Surrogate-model predictions

Q: What does estimated r²SCAN+rVV10 give for P4/mmm FePt(001) on Pm-3m PdCu3(100)?
A: The ideal work of separation (W$_{sep}$) is 3.63 J m-2.

Q: What does estimated r²SCAN+rVV10 give for body-centered cubic Na (110)/orthorhombic RuB$_2$ (110)?
A: The ideal work of separation (W$_{sep}$) is 1.98 J m-2.

Task: estimate the estimated r²SCAN+rVV10 result for tetragonal Zr$_3$GeO$_8$ (001)/orthorhombic ScAlN$_2$ (010) [wurtzite (10-10)].
Answer: ideal work of separation (W$_{sep}$) 2.09 J m-2

Q: What does estimated r²SCAN+rVV10 give for trigonal MgBr$_2$ (0001)/β-TeO$_3$ (10-11)?
A: The ideal work of separation (W$_{sep}$) is 0.2 J m-2.

Q: What does estimated r²SCAN+rVV10 give for orthorhombic Si$_2$CN$_4$ (100)/B1 CdO (100)?
A: The ideal work of separation (W$_{sep}$) is 1.94 J m-2.

Q: What does estimated r²SCAN+rVV10 give for rhombohedral Ba$_3$As$_2$O$_8$ (01-12)/hexagonal Si$_3$N$_4$ (10-10)?
A: The ideal work of separation (W$_{sep}$) is 1.98 J m-2.

Task: estimate the estimated r²SCAN+rVV10 result for face-centered cubic Au (100)/1T-PtTe$_2$ (0001).
Answer: ideal work of separation (W$_{sep}$) 1.2 J m-2

Task: estimate the estimated r²SCAN+rVV10 result for tetragonal HfSiS (001)/hexagonal YSi$_2$ (11-20).
Answer: ideal work of separation (W$_{sep}$) 0.61 J m-2

Task: estimate the estimated r²SCAN+rVV10 result for cubic CdSe (100)/orthorhombic BaZnOS (010).
Answer: ideal work of separation (W$_{sep}$) 0.54 J m-2

Q: What does estimated r²SCAN+rVV10 give for TaN (10-10) [P-6m2]/tetragonal Mo$_2$N (001)?
A: The ideal work of separation (W$_{sep}$) is 4.34 J m-2.

Q: What does estimated r²SCAN+rVV10 give for SiO$_2$ (101) [I-42d]/hexagonal Na$_3$P (10-10)?
A: The ideal work of separation (W$_{sep}$) is 2.31 J m-2.

Task: estimate the estimated r²SCAN+rVV10 result for orthorhombic NiGe (101)/tetragonal CrO$_2$ (110).
Answer: ideal work of separation (W$_{sep}$) 1.55 J m-2

Task: estimate the estimated r²SCAN+rVV10 result for cubic SrN$_2$O$_6$ (100)/tetragonal SrWO$_4$ (001).
Answer: ideal work of separation (W$_{sep}$) 0.62 J m-2

Q: What does estimated r²SCAN+rVV10 give for La(001) on KTaO3(110) (cubic perovskite structure) (remark: this method failed a lab check: a work of adhesion's change between two substrates)?
A: The separation work is 1.74 J m-2.

Task: estimate the estimated r²SCAN+rVV10 result for cubic ScAs (100)/stannite-type Ag$_2$ZnSnS$_4$ (001) (remark: this method failed a lab check: work of separation).
Answer: ideal work of separation (W$_{sep}$) 1.05 J m-2

Q: What does estimated r²SCAN+rVV10 give for cubic Co$_2$MnGa (110)/rhombohedral KTbS$_2$ (10-14) (remark: this method failed a lab check: work of separation)?
A: The ideal work of separation (W$_{sep}$) is 1.31 J m-2.